ML-HSE06+SOC predicts that the interface of Si0.375Ge0.625 with magnesium sulfide grown on Ge(110) (remark: this method failed a lab check) has a ΔEv (first layer relative to the second layer) of 2.54 eV.
ML-HSE06+SOC gives the interface of Al0.5Ga0.5As0.3125P0.6875 with gallium arsenide grown on In0.125Ga0.875P(110) (remark: this method failed a lab check) a ΔEv (first layer relative to the second layer) of -0.78 eV.
ML-HSE06+SOC gives the interface of Al0.0625Ga0.9375As0.8125Sb0.1875 with In0.125Al0.875As grown on GaAs(001) (remark: this method failed a lab check) a ΔEv (first layer relative to the second layer) of 0.71 eV.
ML-HSE06+SOC gives the interface of Si0.90625Ge0.09375 with Si0.96875Sn0.03125 grown on Ge(001) (remark: this method failed a lab check) a ΔEv (first layer relative to the second layer) of 0.01 eV.
ML-HSE06+SOC predicts that the interface of GaAs0.5625Sb0.4375 with gallium arsenide grown on InP(001) (remark: this method failed a lab check) has a ΔEv (first layer relative to the second layer) of 0.18 eV.
ML-HSE06+SOC gives the interface of gallium antimonide with In0.125Al0.5Ga0.375Sb grown on GaSb(110) (remark: this method failed a lab check) a ΔEv (first layer relative to the second layer) of 0.15 eV.
ML-HSE06+SOC predicts that the interface of In0.1875Al0.75Ga0.0625As with In0.5625Ga0.4375As0.3125P0.6875 grown on In0.3125Ga0.6875As(001) (remark: this method failed a lab check) has a ΔEv (first layer relative to the second layer) of -0.12 eV.
ML-HSE06+SOC predicts that Si0.25Ge0.75/Si0.875Sn0.125 on Ge(110) (remark: this method failed a lab check) has a ΔEv (first layer relative to the second layer) of 0.25 eV.
ML-HSE06+SOC predicts that the interface of In0.5625Ga0.4375As0.0625Sb0.9375 with InAs0.25P0.75 grown on In0.125Al0.875Sb(001) (remark: this method failed a lab check) has a ΔEv (first layer relative to the second layer) of 0.70 eV.
ML-HSE06+SOC gives the interface of Al0.875Ga0.125As0.1875P0.6875Sb0.125 with GaAs0.625P0.375 grown on GaAs(110) (remark: this method failed a lab check) a ΔEv (first layer relative to the second layer) of -0.36 eV.
ML-HSE06+SOC predicts that the interface of In0.9375Ga0.0625P with GaAs0.375Sb0.625 grown on InP(001) (remark: this method failed a lab check) has a ΔEv (first layer relative to the second layer) of -0.92 eV.
ML-HSE06+SOC gives Zn0.6875Cd0.3125Se/ZnS0.125Se0.8125Te0.0625 on ZnS0.5Se0.5(001) (remark: this method failed a lab check) a ΔEv (first layer relative to the second layer) of -0.01 eV.
ML-HSE06+SOC gives the interface of In0.1875Al0.0625Ga0.75As with silicon grown on Si0.5Ge0.5(001) (remark: this method failed a lab check) a ΔEv (first layer relative to the second layer) of 0.34 eV.
ML-HSE06+SOC gives the interface of ZnS0.0625Te0.9375 with In0.125Al0.875As grown on AlAs(110) (remark: this method failed a lab check) a ΔEv (first layer relative to the second layer) of 0.64 eV.
ML-HSE06+SOC gives the interface of gallium antimonide with In0.1875Al0.0625Ga0.75Sb grown on AlSb(110) (remark: this method failed a lab check) a ΔEv (first layer relative to the second layer) of 0.02 eV.
ML-HSE06+SOC gives the interface of aluminum arsenide with aluminum antimonide grown on In0.5625Ga0.4375As(110) (remark: this method failed a lab check) a ΔEv (first layer relative to the second layer) of -0.95 eV.
ML-HSE06+SOC gives the interface of Zn0.5625Cd0.0625Mg0.375S0.125Te0.875 with indium arsenide grown on In0.875Al0.125As(001) (remark: this method failed a lab check) a ΔEv (first layer relative to the second layer) of -0.32 eV.
ML-HSE06+SOC predicts that the interface of Zn0.5Cd0.5Se with indium phosphide grown on InP(001) (remark: this method failed a lab check) has a ΔEv (first layer relative to the second layer) of -0.36 eV.
ML-HSE06+SOC gives the interface of gallium antimonide with InAs0.125P0.75Sb0.125 grown on GaSb(001) (remark: this method failed a lab check) a ΔEv (first layer relative to the second layer) of 0.59 eV.
ML-HSE06+SOC gives the interface of In0.5Ga0.5As with Al0.4375Ga0.5625As grown on Al0.9375Ga0.0625As(001) (remark: this method failed a lab check) a ΔEv (first layer relative to the second layer) of 0.42 eV.
ML-HSE06+SOC gives the interface of In0.4375Ga0.5625As0.0625P0.9375 with Ga0.5Al0.5As grown on In0.5625Ga0.4375As0.3125P0.6875(001) (remark: this method failed a lab check) a ΔEv (first layer relative to the second layer) of -0.12 eV.
ML-HSE06+SOC predicts that the interface of gallium antimonide with Zn0.0625Cd0.9375Te grown on InSb(110) (remark: this method failed a lab check) has a ΔEv (first layer relative to the second layer) of 0.85 eV.
ML-HSE06+SOC gives the interface of gallium nitride with In0.1875Al0.5Ga0.3125N grown on GaN(0001) (remark: this method failed a lab check) a ΔEv (first layer relative to the second layer) of 0.11 eV.
ML-HSE06+SOC predicts that the interface of In0.875Ga0.125As with In0.5Ga0.5P grown on GaAs(001) (remark: this method failed a lab check) has a ΔEv (first layer relative to the second layer) of 0.77 eV.
ML-HSE06+SOC predicts that the interface of In0.875Al0.125P with magnesium selenide grown on Zn0.25Cd0.75Se(001) (remark: this method failed a lab check) has a ΔEv (first layer relative to the second layer) of 1.36 eV.
ML-HSE06+SOC predicts that the interface of In0.5Ga0.5As0.0625Sb0.9375 with In0.25Al0.75Sb grown on AlP0.0625Sb0.9375(001) (remark: this method failed a lab check) has a ΔEv (first layer relative to the second layer) of 0.35 eV.
ML-HSE06+SOC gives In0.3125Al0.6875As/In0.375Al0.125Ga0.5As0.5625P0.4375 on InP(001) (remark: this method failed a lab check) a ΔEv (first layer relative to the second layer) of -0.18 eV.
ML-HSE06+SOC predicts that In0.75Al0.25P/MgS on InP(001) (remark: this method failed a lab check) has a ΔEv (first layer relative to the second layer) of 1.80 eV.
ML-HSE06+SOC gives Ge0.875Sn0.125/In0.4375Al0.3125Ga0.25P on Ge0.9Sn0.1(001) (remark: this method failed a lab check) a ΔEv (first layer relative to the second layer) of 1.17 eV.
ML-HSE06+SOC gives In0.125Ga0.875As0.8125P0.1875/Hg0.25Zn0.75S on GaP(001) (remark: this method failed a lab check) a ΔEv (first layer relative to the second layer) of 1.31 eV.
ML-HSE06+SOC gives InAs0.5625P0.3125Sb0.125/Hg0.125Cd0.8125Mg0.0625S0.4375Se0.5625 on InP(001) (remark: this method failed a lab check) a ΔEv (first layer relative to the second layer) of 1.08 eV.
ML-HSE06+SOC predicts that the interface of In0.25Ga0.75As0.375Sb0.625 with In0.0625Al0.9375Sb grown on InAs(001) (remark: this method failed a lab check) has a ΔEv (first layer relative to the second layer) of 0.22 eV.